Estimates, from a fitted model

Columns: ML-estimated high-frequency permittivity; ML-estimated ΔH_f [eV/atom]
Rb2Cd(GeS3)2 (Fdd2) = 4.19 -0.90
Sr$_6$Al$_5$AsP$_8$ = 7.3 -1.12
GdF$_2$ = 3.50 -3.83
AlTe (P-6m2) = 7.8 -0.55
TbMgO$_3$ = 3.93 -3.33
SiSe = 7.6 -0.43
PbZr$_{0.58}$Ti$_{0.42}$O$_3$ (P4mm) = 5.7 -2.62
Pb$_{1.83}$Mg$_{0.15}$As$_{1.85}$O$_{6.39}$ = 4.08 -1.49